Read every value below as a machine-learned estimate of what the stated method would give, not as a calculation or measurement. Some random noise has been added.

Going by estimated HSE06, the binding energy (positive if they attract) (between neutral defects) for the nitrogen-scandium pair (NGe–ScSi) in zincblende SiGe (an ordered alloy) should be 2.7 eV.
Q: What is the estimated HSE06 binding energy of the complex (neutral defects, positive = bound) for the N$_{\mathrm{i}}$-Al$_{\mathrm{i}}$ complex in diamond cubic Si? A: 3.09 eV.
For the vacancy-centred C3TeV cluster in Si-I (remark: all defects neutral), estimated HSE06 gives the total cluster binding energy as 5.0 eV.
Estimated HSE06 binding energy (positive if they attract) (between neutral defects) for the complex formed by interstitial vanadium and a substitutional Br dopant in diamond-cubic Ge (Fd-3m): about 2.2 eV.
We report the estimated HSE06 binding energy for neutral defects (positive means attraction) for Bi on Si's site next to Pd on Si's site in zinc-blende SiGe (F-43m, an ordered alloy) as 1.8 eV.
Q: What is the estimated HSE06 incremental binding energy (separate cluster and interstitial minus the combined complex, all neutral) for the Ta interstitial held at a vacant site bordered by four Be in substitutional positions in diamond-cubic Ge (Fd-3m)? A: 2.8 eV.
In estimated HSE06, the binding energy (positive if they attract) (between neutral defects) associated with the gold–zirconium complex (Au_Si–Zr_Si) in diamond cubic Si is 1.1 eV.
Estimated HSE06 | the Au-W pair (Au_i–W_i) in Si-I | binding energy Eb (positive means attraction) for neutral pair from neutral constituents | 0.7 eV
When N on Ge's site next to interstitial Li in diamond-cubic Ge (Fd-3m) is treated with estimated HSE06, the binding energy (positive if they attract) (between neutral defects) is 1.3 eV.
The table lists the estimated HSE06 stepwise interstitial binding energy for an extra Ta atom between lattice sites held at a vacant site bordered by one Sn in substitutional positions in diamond-cubic Ge (Fd-3m) (remark: all defects neutral) as 3.03 eV.
Checked the estimated HSE06 pairing energy for neutral pair from neutral constituents (positive means attraction) for the N_i-Sr_Ge complex in diamond-cubic Ge (Fd-3m) and got about 1.6 eV.
The estimated HSE06 functional places the binding energy (isolated defects minus complex) for neutral pair from neutral constituents for Cu on Si's site next to Sr on Si's site in zinc-blende SiGe (F-43m, an ordered alloy) at 1.1 eV.
For the (Ga(Si) + Cu(i)) complex in zincblende Si0.5Ge0.5 (F-43m, ordered alloy phase), the binding energy of the complex (> 0 is attractive) for neutral defects at the estimated HSE06 level of theory is 1.2 eV.
